| Formula | Functional | Remark | n-type Schottky barrier height [eV] |
|---|---|---|---|
| aluminum arsenide (110) covered by titanium diselenide (0001) | ML-r²SCAN+rVV10 with HSE06 band edges | this method failed a lab check | 1.33 |